# Output of a DFT surrogate for real and hypothetical materials (not first-principles results)

At the ML-DFT-r2SCAN level, monoclinic ordered AgSe0.5S1.5 in Cc shows a mean electron mass of 0.66 electron masses. At the ML-r2SCAN+rVV10 level, tetragonal NaGaSe2 in I-4m2 shows a mean electron mass of 0.200 electron masses. According to ML-r2SCAN+rVV10, orthorhombic HAtO3 in Pna2_1 has a mean electron mass of 1.03 electron masses. According to ML-r2SCAN+U, rhombohedral Al4V2O11 in R32 has a mean electron mass of 11.6 electron masses. At the ML-r2SCAN+U level, Na3Cr(PO4)2 in C2/c shows a mean electron mass of 8.3 electron masses. According to ML-r2SCAN+rVV10, monoclinic RbTl2GeSe3 in C2/m has a mean electron mass of 0.57 electron masses. At the ML-r2SCAN+rVV10 level, hexagonal KCu(ReO3)(OH) in P6_3/m shows a mean electron mass of 3.3 electron masses. According to ML-DFT-r2SCAN, Ca3La2PuN6 in C2/m has a mean electron mass of 6.1 electron masses. At the ML-DFT-r2SCAN level, triclinic V3Ni11P3O26 in P1 shows a mean electron mass of 18.6 electron masses. According to ML-DFT-r2SCAN, orthorhombic KAgZn2As2Se6 in I222 has a mean electron mass of 0.86 electron masses. According to ML-r2SCAN+rVV10, La3AlTe6 in Cmc21 has a mean electron mass of 0.76 electron masses. According to ML-r2SCAN+rVV10, monoclinic SrTlTe2F in Pm has a mean electron mass of 0.29 electron masses.